Machine-learning estimates, not calculations

compound & symmetry & case & theory & binding energy E_b (Ta(Hf)⁺ + Cᵢ⁴⁺ → (Ta(Hf)-Cᵢ)⁵⁺, positive means attraction) [eV] \\
\hline
monoclinic hafnium oxide & No. 14 & Ta(Hf)-Cᵢ associate & surrogate HSE06 & -0.8 \\